Estimated by a model fitted to DFT

compound; method; remark; work of separation [J/m²]
AgMg (110) coating on WO3 (010); estimated r2SCAN+rVV10; this method failed a lab check: a work of adhesion's change between two substrates; 1.3